Machine-learning estimates, not calculations

ML-r2SCAN+rVV10 run on Im-3m Ta(110) on Fm-3m K2Pt(111) (remark: this method failed a lab check: work of separation) finished: work of separation = 2 J/m²
ML-r2SCAN+rVV10 run on Si(110) covered by SrH2(100) finished: work of separation = 1.7 J/m²
ML-r2SCAN+rVV10 run on V3S(110) covered by Mo3Ge(100) finished: work of separation = 3.7 J/m²
ML-r2SCAN+rVV10 run on HfSi(001) covered by CaAg(001) finished: work of separation = 1.8 J/m²
ML-r2SCAN+rVV10 run on HfC(100) covered by Hf3Ge2(100) finished: work of separation = 2.7 J/m²
ML-r2SCAN+rVV10 run on Nb3Ge(110) covered by YPd3(111) finished: work of separation = 3.4 J/m²
ML-r2SCAN+rVV10 run on YCuS2(100) covered by SrH2(001) finished: work of separation = 1 J/m²
ML-r2SCAN+rVV10 run on hexagonal ZnS(10-10) [4H polytype] covered by YZn(100) (remark: this method failed a lab check: work of separation) finished: work of separation = 2.1 J/m²
ML-r2SCAN+rVV10 run on SrS(100) covered by TiPtGe(100) finished: work of separation = 1.4 J/m²
ML-r2SCAN+rVV10 run on Ni2Si(100) covered by TaN(10-11) (P-6m2) finished: work of separation = 4.5 J/m²
ML-r2SCAN+rVV10 run on P4/mmm TiAl(110) on Pnma MoGe2(001) finished: work of separation = 3.2 J/m²
ML-r2SCAN+rVV10 run on cubic CdSe(110) covered by LaYO3(001) finished: work of separation = 1.1 J/m²
ML-r2SCAN+rVV10 run on LuNiSb(110) covered by Nb3Au(110) (remark: this method failed a lab check: work of separation) finished: work of separation = 2.9 J/m²
ML-r2SCAN+rVV10 run on HfS2(0001) covered by ZnTe(100) finished: work of separation = 0.3 J/m²
ML-r2SCAN+rVV10 run on I41/amd Sn(101) on Fd-3m YRh2(111) finished: work of separation = 3.3 J/m²
ML-r2SCAN+rVV10 run on rhombohedral Al2O3(01-12) covered by K2PdCl4(001) finished: work of separation = 0.4 J/m²